Predictions of a model fitted to DFT for real and hypothetical materials (not simulated directly):

Task: estimate the ML-r²SCAN+rVV10 result for triclinic C24H30Cu2Se4 in P-1.
Answer: energy separation between the two lowest conduction bands 0.17 eV

Q: What does ML-r²SCAN+U give for hexagonal SnNiF4 in P-62m?
A: The V/N is 13.4 Å³ per atom.